Estimates from a network trained on simulations:

[ML-r²SCAN] non-crystalline La23.3Sr13.3Si5O58.3 (remark: a learned potential made the glass): energy of formation per atom = -3.30 eV atom⁻¹
[ML-DD-RSH-CAM] MgS (F-43m), Y atom occupying a S lattice site (Y_S) (remark: further charges may be stable): ε(1+/0) − E_v = 4.02 eV
[ML-r²SCAN] NiRu7 (I4/m) (remark: without LO-TO splitting): ω_max(Γ) = 253 1/cm
[ML-HSE] K2Si4O9 (P-421m): electronic dielectric constant = 2.32